Estimated by a model fitted to DFT

When the $\mathrm{Ga_{Si}}$–$\mathrm{P_{C}}$ pair in 3C-SiC is calculated with surrogate DFT-HSE06, the binding energy (positive if they attract) (Ga_Si(-1) + P_C(+1) → Ga_Si–P_C(0)) is 0.58 eV.

When the $\mathrm{Te_{O}}$–$\mathrm{Cu_{i}}$ pair in baddeleyite-type HfO$_2$ is calculated with ML-DFT-HSE06, the binding energy (positive if they attract) (between neutral defects) is 0.78 eV.